Estimated by a model fitted to DFT

film of Zr₂InN (10-10) (P6₃/mmc) on Tm₂O₂S (0001) (P-3m1) by ML-predicted r2SCAN+rVV10 (remark: this method failed a lab check: work of separation) → separation work 1.4 J/m^2